All values below are estimates from a machine-learned model of what the named method would give, not calculations or measurements. Some random noise has been added.

The table lists the estimated HSE06 binding energy E_b (neutral pair from neutral constituents, > 0 is attractive) for the Na–Sc complex (Na_W–Sc_i) in 2H-WSe2 as about 3.9 eV.
Entry for the complex formed by a substitutional selenium dopant and a substitutional tantalum dopant in elemental silicon-I: estimated HSE06 binding energy of the complex for neutral pair from neutral constituents (> 0 is attractive) = 1.5 eV.
Note on interstitial Nb next to interstitial O in zinc-blende SiGe (F-43m, an ordered alloy): binding energy (positive if they attract) (between neutral defects) with estimated HSE06 is about 0.18 eV.
As for an interface holding 6.2e14 O atoms per square centimetre between Bi(0001) and TiSi(210) (remark: this method has passed no lab check, and failed one on pairs that react), the film-substrate work of separation (including relaxation, with the impurity remaining on the surface where it is more stable) with estimated r2SCAN+rVV10 comes out at 0.5 J m-2.
For the complex binding energy (isolated defects minus complex) for neutral pair from neutral constituents of the complex formed by an aluminum atom occupying a magnesium lattice site and interstitial carbon in rock salt magnesium oxide, estimated HSE06 yields 4.6 eV.
Note that the estimated r2SCAN+rVV10 relaxed film-substrate work of separation for the Co(0001)/CaF₂(111) interface with N at a dose of 3.9e14 cm^-2 (remark: this method failed a lab check: a work of adhesion's change between two substrates) is 0.3 J m-2.
The estimated HSE06 binding energy of the complex for neutral pair from neutral constituents (positive = bound) for a defect pair of a Br-for-Si substitution and an O-for-Si substitution in zinc blende SiGe (an ordered alloy) is about 1.54 eV.
Next is H at an interstitial site at an interface site in the Dy₀.₉Si₀.₁O₁.₅₅/SiGe(001) stack (remark: an idealized interface; a learned potential made the glass), where estimated r2SCAN puts the interfacial segregation energy (energy at the preferred interface site, taking the semiconductor interior as zero) at about -2.8 eV.
